A fitted model's guesses for real and hypothetical materials (not first-principles results):

[ML-r2SCAN+U+rVV10] Rb2Si2O5 (P42/mbc, No. 135): shear modulus = 22 GPa
[ML-r2SCAN] MgSmBa2N3 (P-1, No. 2): shear modulus = 27 GPa
[ML-r2SCAN+rVV10] Pd4Co4W3Mg (I-42m, No. 121): shear modulus = 89 GPa
[ML-r2SCAN] AgZnCuO4 (Imma, No. 74): shear modulus = 43 GPa
[ML-r2SCAN] Pd2PtAgAu4 (P4/mmm): shear modulus = 37 GPa
[ML-r2SCAN] SrCuS2 (Pnma, No. 62): shear modulus = 23 GPa
[ML-r2SCAN] Pt5Nb (Cmmm, No. 65): shear modulus = 91 GPa
[ML-r2SCAN] La2ZnO4 (Pnma): shear modulus = 36 GPa
[ML-r2SCAN] RuFeHfGe (F-43m, No. 216): shear modulus = 115 GPa
[ML-r2SCAN] HfAg2S2 (P-3, No. 147): shear modulus = 19 GPa
[ML-r2SCAN] Co2ScY5SiB (Cmmm, No. 65): shear modulus = 39 GPa
[ML-r2SCAN] BiIrSr2N (P4/mmm, No. 123): shear modulus = 34 GPa
[ML-r2SCAN+U] TaVCo2Ru2O12 (P-31c): shear modulus = 92 GPa
[ML-r2SCAN+U] CoNiP4O12 (C2/c, No. 15): shear modulus = 42 GPa
[ML-r2SCAN+U+rVV10] Fr2MnC2O6 (P1, No. 1): shear modulus = 12 GPa
[ML-r2SCAN+rVV10] ZrMgSe3 (P21/m, No. 11): shear modulus = 25 GPa
[ML-r2SCAN] Ca7DyInTe14Pd36 (R3m, No. 160): shear modulus = 29 GPa
[ML-r2SCAN+rVV10] SnBaSb (P-6m2, No. 187): shear modulus = 8 GPa
[ML-r2SCAN] Zn2La3Ge4 (P3m1, No. 156): shear modulus = 51 GPa
[ML-r2SCAN] Co3PtS4 (Fdd2): shear modulus = 37 GPa
[ML-r2SCAN] Sr2IrO5 (Pnma): shear modulus = 55 GPa
[ML-r2SCAN+rVV10] Zn2Ag3 (Pnma, No. 62): shear modulus = 31 GPa
[ML-r2SCAN+rVV10] BiSbTe3 (P21/m, No. 11): shear modulus = 14 GPa
[ML-r2SCAN] TlAc2Ge2 (P4/mbm, No. 127): shear modulus = 28 GPa